A fitted model's guesses (not calculations)

Within ML-hybrid DFT (HSE06), amorphous As35Ge16Se26Te23 (remark: a learned potential made the glass) is found to have a predicted gap without tail states of 1.7 eV.
amorphous Si0.71Ta0.16Y0.13OxNy (N/(N+O) = 0.3) was studied in ML-hybrid DFT (HSE06) (remark: a learned potential made the glass), where its predicted gap with tail states equals 3.7 eV.
Within ML-hybrid DFT (HSE06), amorphous As5Ga12Ge34S49 (remark: a learned potential made the glass) is found to have a predicted gap without tail states of 2.2 eV.
Within ML-hybrid DFT (HSE06), amorphous Ti0.66Al0.34OxNy (N/(N+O) = 0.27) (remark: a learned potential made the glass) is found to have a predicted gap with tail states of 3.0 eV.